Output of a DFT surrogate for materials that may not exist:

| Compound | Symmetry | Method | Predicted band gap [eV] |
|---|---|---|---|
| LaZrN2 | P4/mmm | ML-r2SCAN+rVV10 | 0.00 |
| Ni5Ir2Al5SbGa2 | R3m | ML-DFT-r2SCAN | 0.00 |
| TaNb14Al | P4/mmm | ML-DFT-r2SCAN | 0.00 |
| ScGaO | Cmcm | ML-DFT-r2SCAN | 0.00 |